The ML-estimated formation enthalpy of CdTe2As2 is generally given as -0.03 eV/atom.
The ML-estimated formation enthalpy of Al6O5 is generally given as -2.5 eV/atom.
The ML-estimated formation enthalpy of P4/nmm Mn2Br is generally given as -0.39 eV/atom.
The ML-estimated formation enthalpy of RbBrCl2 is generally given as -1.2 eV/atom.